Learned estimates of DFT results for real and hypothetical materials.

Task: estimate the ML-r²SCAN result for rhombohedral GaNi2Mg (space group R-3m).
Answer: Re(ε) at 633 nm -4.3

Task: estimate the ML-r2SCAN+rVV10 result for trigonal Ba4Li3CsAs3 (space group P3m1).
Answer: Re(ε) at 633 nm 7.6

Q: What does ML-r²SCAN give for trigonal NiTe7 (space group P321)?
A: The Re(ε) at 633 nm is -16.8.

Task: estimate the ML-r²SCAN result for Al4CuZn (space group P6/mmm).
Answer: Re(ε) at 633 nm -28.3

Task: estimate the ML-r²SCAN result for tetragonal Au2Cd5Al4Y2 (space group I4/mmm).
Answer: Re(ε) at 633 nm -2.1

Task: estimate the ML-r²SCAN result for trigonal In4PdMg (space group P3m1).
Answer: Re(ε) at 633 nm -21.4

Task: estimate the ML-r²SCAN result for orthorhombic ordered Hf0.5Zr1.5ScIr3 (space group Pma2).
Answer: Re(ε) at 633 nm -0.7

Q: What does ML-r²SCAN give for hexagonal Sc2Pd4ZrNi (space group P-6m2)?
A: The Re(ε) at 633 nm is 3.8.

Task: estimate the ML-r²SCAN result for hexagonal TiLaGe4 (space group P6/mmm).
Answer: Re(ε) at 633 nm 1.7

Task: estimate the ML-r²SCAN result for orthorhombic InNi3La4 (space group Pmm2).
Answer: Re(ε) at 633 nm -1.9

Task: estimate the ML-r²SCAN result for hexagonal Al3Zr8MgGe4 (space group P-6).
Answer: Re(ε) at 633 nm 4.6

Task: estimate the ML-r²SCAN result for rhombohedral Pd6CTe (space group R-3m).
Answer: Re(ε) at 633 nm -1.6

Q: What does ML-r²SCAN give for tetragonal Sn2AlCu9 (space group P4/mmm)?
A: The Re(ε) at 633 nm is -12.6.

Q: What does ML-r²SCAN give for Sr4La3Mg7Zr9Ga3 (space group C2/m)?
A: The Re(ε) at 633 nm is -4.9.

Task: estimate the ML-r²SCAN result for Ac4HfCu5 (space group P4/mmm).
Answer: Re(ε) at 633 nm -2.3

Task: estimate the ML-r²SCAN result for orthorhombic Fe6Nb2SbAs3C4 (space group Pmm2).
Answer: Re(ε) at 633 nm 4.3

Q: What does ML-r²SCAN give for tetragonal Tb8As3Se4S (space group I4/mmm)?
A: The Re(ε) at 633 nm is 0.6.

Q: What does ML-r²SCAN give for trigonal Bi3In3SbAs9 (space group P3)?
A: The Re(ε) at 633 nm is 11.4.

Task: estimate the ML-r2SCAN+rVV10 result for monoclinic BiInY4Se2 (space group P2/m).
Answer: Re(ε) at 633 nm 3.2

Q: What does ML-r²SCAN give for orthorhombic MnFe2La (space group Amm2)?
A: The Re(ε) at 633 nm is -1.6.

Q: What does ML-r²SCAN give for Sc3Hf2Ni (space group P21/m)?
A: The Re(ε) at 633 nm is -1.0.

Q: What does ML-r²SCAN give for TiTaPtHf (space group P3m1)?
A: The Re(ε) at 633 nm is -3.6.

Q: What does ML-r²SCAN give for Hf4ZnC2Te (space group P-6m2)?
A: The Re(ε) at 633 nm is -1.2.

Q: What does ML-r²SCAN give for Ga3Mo (space group P4/mmm)?
A: The Re(ε) at 633 nm is 12.0.